Estimated by a model fitted to DFT

compound, method, remark, work of separation [J/m²]
ZrB12 (111) (Fm-3m) on top of Al4CO4 (110) (Cmc2_1), ML-r2SCAN+rVV10, this method failed a lab check: work of separation, 1.52